Estimates for ideal, clean interfaces

tetragonal Mo$_{2}$N (001)/hexagonal YCu$_{5}$ (0001) interface
functional: surrogate r²SCAN+rVV10
work of separation: 3.21 J/m²

Pmna PdP2O6(010) on Pm-3m SrZrO3(100)
functional: surrogate r²SCAN+rVV10
work of separation: 0.96 J/m²

P212121 Ag2SiO3(011) on Fm-3m BaF2(110)
functional: surrogate r²SCAN+rVV10
work of separation: 1.03 J/m²

Fd-3m LaRh2(111) on Pm-3m PrHg(111)
functional: surrogate r²SCAN+rVV10
work of separation: 3.19 J/m²

P6/mmm CoSn(10-10) on Pm-3m TiRe(110)
functional: surrogate r²SCAN+rVV10
work of separation: 3.9 J/m²

Rh (111)/TiB (210)
functional: surrogate r²SCAN+rVV10
remark: this method has passed no lab check, and failed one on pairs that react
work of separation: 5.39 J/m²

cubic Nb$_{3}$Au (110)/cubic Au (111) interface
functional: surrogate r²SCAN+rVV10
work of separation: 3.89 J/m²

tetragonal Zr$_{2}$Si (101)/cubic Ni$_{3}$Si (111) interface
functional: surrogate r²SCAN+rVV10
work of separation: 3.7 J/m²

hexagonal Hf$_{2}$S (0001)/cubic LaMg$_{2}$ (110) interface
functional: surrogate r²SCAN+rVV10
work of separation: 2.51 J/m²

hexagonal YSi$_{2}$ (11$\bar{2}$0)/cubic TmAu (110) interface
functional: surrogate r²SCAN+rVV10
work of separation: 1.99 J/m²

cubic TlBr (100)/orthorhombic BaMgF$_{4}$ (010) interface
functional: surrogate r²SCAN+rVV10
work of separation: 0.28 J/m²

monoclinic CuAl (10$\bar{1}$)/orthorhombic BaH$_{2}$ (001) interface
functional: surrogate r²SCAN+rVV10
remark: this method failed a lab check: work of separation
work of separation: 1.2 J/m²

Fe(110) on Y2Si2O7(110) (thortveitite structure)
functional: surrogate r²SCAN+rVV10
remark: this method failed a lab check: a work of adhesion's change between two substrates
work of separation: 1.29 J/m²

cubic PrMg (100)/trigonal BaZnO$_{2}$ (01$\bar{1}$2) interface
functional: surrogate r²SCAN+rVV10
remark: this method failed a lab check: work of separation
work of separation: 1.86 J/m²

Pnnm CuSe2(010) on Pbcm CaNb2O4(010)
functional: surrogate r²SCAN+rVV10
remark: this method failed a lab check: work of separation
work of separation: 1.38 J/m²

orthorhombic MgSiN$_{2}$ (010)/monoclinic ZrS$_{3}$ (001) interface
functional: surrogate r²SCAN+rVV10
work of separation: 0.37 J/m²